Estimates, from a fitted model

# ML-estimated room-temperature thermal conductivity [W/(m K)]; ML-estimated characteristic Debye temperature [K]
Cu$_{0.0305}$Ag$_{0.0195}$HfSe$_2$: 3.8 191
RbAg5Te3 (P42/mnm): 0.19 139
ZrZnS3: 1.8 289
cesium zinc trifluoride: 2.0 272
Li3TaS3.91Se0.09 (P-43m): 3.0 214
VSe$_3$: 1.7 213
Cu$_3$NbS$_{3.63}$Se$_{0.37}$: 3.0 289
Na$_3$Mg$_2$Zn$_3$Sb$_4$F$_{33}$: 1.6 316
Mg$_2$Ge$_{0.33}$Si$_{0.67}$: 4.0 535
Eu$_{2.97}$Ba$_{0.03}$Fe$_5$O$_{12}$: 4.3 451
NaInRh$_4$O$_8$: 6.5 375
YAl$_3$Ga$_3$P$_7$: 4.9 400
HoSn₁.₄As₀.₆: 14 235
Rb$_3$GaS$_3$: 0.9 184
OSbN: 5.9 232
K$_2$GePbS$_4$: 0.8 186
HLu(MoO$_4$)$_2$: 2.8 331
CeDyS$_2$O: 1.6 293
CuCr$_{1.41}$Sn$_{0.59}$S$_4$: 1.4 315
As$_2$H$_6$SO$_9$: 1.3 303
Ca$_5$ZrNiSb$_4$: 1.4 271
Zn$_{0.98}$Mg$_{0.02}$Te: 9 224
Ge$_{0.9}$Ca$_{0.1}$O$_2$: 5.8 452
Na4CdP2: 2.1 272